Calculated results with some random noise added

monoclinic HfO2 [P21/c], Ba on Hf's site next to Ba on Hf's site
functional: approximate HSE06
remark: a lower state of Ba_Hf–Ba_Hf(+1) may be missing
transition level above valence band (+1/0): 0.78 eV

cubic O₃Y₂ [#206], vacancy-hafnium pair (VY–HfY)
functional: approximate HSE06
remark: the host may rearrange around Hf_Y–v_Y(+2); the host may rearrange around Hf_Y–v_Y(+1)
transition level above valence band (+2/+1): 0.63 eV

HfO₄Zr [#7], scandium-magnesium pair (ScHf–MgHf), ordered alloy structure
functional: approximate HSE06
remark: the host may rearrange around Mg_Hf–Sc_Hf(+2); the host may rearrange around Mg_Hf–Sc_Hf(+1)
transition level above valence band (+2/+1): 0.42 eV

wurtzite GaN, phosphorus-calcium pair (PN–CaGa)
functional: approximate HSE06
remark: Ca_Ga–P_N can rearrange into a lower defect
transition level above valence band (+1/0): 1.39 eV